Q: What does ML-r2SCAN give for Au1 Cd1 Tb1 (P-62m)?
A: The formation energy per atom is -0.75 eV/atom.